ScPt6Cu6 in Immm; ML-r2SCAN; spectral reflectance R(λ) at 450 nm 57 %
Mo2CoRh in P4/mmm, no. 123; ML-r2SCAN; spectral reflectance R(λ) at 450 nm 64 %
MnPd5Cd2 in I4/mmm; ML-r2SCAN; spectral reflectance R(λ) at 450 nm 58 %
Ba8MgAu2 in R3m, no. 160; ML-r2SCAN; spectral reflectance R(λ) at 450 nm 50 %
PtIr5Se8 in F-43m, no. 216; ML-r2SCAN; spectral reflectance R(λ) at 450 nm 43 %
CaAgAs in P-62m, no. 189; ML-r2SCAN; spectral reflectance R(λ) at 450 nm 45 %
Y18Zn4In2Fe3Ni3 in I4mm, no. 107; ML-r2SCAN; spectral reflectance R(λ) at 450 nm 50 %
Zr6NiRu2 in P-62m, no. 189; ML-r2SCAN; spectral reflectance R(λ) at 450 nm 55 %
Zn3Rh2 in C2/c, no. 15; ML-r2SCAN; spectral reflectance R(λ) at 450 nm 51 %
Zr3Zn3Ga2 in Cmcm, no. 63; ML-r2SCAN; spectral reflectance R(λ) at 450 nm 41 %
Sc4SbTe2Se in P2/m, no. 10; ML-r2SCAN; spectral reflectance R(λ) at 450 nm 30 %
Sr2TaAl4InFe3Cu3 in P4mm; ML-r2SCAN; spectral reflectance R(λ) at 450 nm 51 %
Ca9Y3Si3Rh in I4/mmm, no. 139; ML-r2SCAN; spectral reflectance R(λ) at 450 nm 44 %
SrPt2SnBi in P21/m, no. 11; ML-r2SCAN; spectral reflectance R(λ) at 450 nm 43 %
SrZn10Sb2IrPd6 in P3m1, no. 156; ML-r2SCAN; spectral reflectance R(λ) at 450 nm 52 %
Sc3Zn12In6Cu2Pd in P4mm; ML-r2SCAN; spectral reflectance R(λ) at 450 nm 62 %